Estimates, from a fitted model

ML-estimated bulk modulus [GPa]
Al$_{0.8}$Co$_{6.32}$W$_{0.704}$Ru$_{0.176}$ 200
LaHfTiNb 70
NaCoGe$_{3}$ 65
Sc$_{2}$Ge$_{2}$O$_{7}$ 160
BaZn(TiS$_{3}$)$_{2}$ 50
NbPt$_{3}$B 250
TbTiO$_{3}$ 170